Crystal; Space group; System; Theory; Result
Ag3VTe2Se2; #35; -; ML-r2SCAN+rVV10; mean lattice thermal conductivity with one isotope of each element at 300 K by the Boltzmann equation in r2SCAN 1.25 W/(m K)
Ba9SnGe2S15; #15; temp. 300 K; ML-r2SCAN+rVV10; isotopically pure lattice thermal conductivity 0.72 W/(m K)